A fitted model's guesses for real and hypothetical materials:

At the ML-HSE06 level, a (0 0 1)-oriented C15H12ClN3O surface (P-1, no. 2) (from the bulk band edges) shows an IP of 5.9 eV.
According to ML-r²SCAN, Mg2TiPd9 (P4/mmm, no. 123) has a shear modulus of elasticity of 54 GPa.